Crystal	Space group	Theory	Surface energy [J/m2]
(21-31) trigonal ZnCuTmAs₂ surface	P3m1, no. 156	ML-DFT (r2SCAN)	0.65
(001) monoclinic MoNiCa₂O₆ surface	P2₁/c, no. 14	ML-DFT-PBEsol	1.22